These calculated values have been blurred a little, so none is exact

When Zr on Hf's site next to interstitial F in monoclinic HfO2 (space group P21/c) is calculated with approximate HSE06 hybrid DFT (remark: Zr_Hf–F_i(+1) can rearrange into a lower defect; the host may rearrange around Zr_Hf–F_i(0); Zr_Hf–F_i can rearrange into a lower defect), the E(0/+) - E_VBM is -0.02 eV.